{"compound": "ScGaAl2Se6", "space_group": "C2/c", "method": "ML-r2SCAN meta-GGA", "electron polaron binding energy [meV]": 39}
{"compound": "Rb2PtTeO6", "space_group": "P4/mmm", "method": "ML-r2SCAN meta-GGA", "me* (∥ ab) [m₀]": 0.58}
{"compound": "Mg2Pt2Al3Ge", "space_group": "Cm", "method": "ML-r2SCAN meta-GGA", "mean atomic volume [Å³/atom]": 16.9}
{"compound": "GeBr2F2", "space_group": "C2/c", "method": "ML-r²SCAN+U+rVV10", "compressional wave velocity [km/s]": 2.07}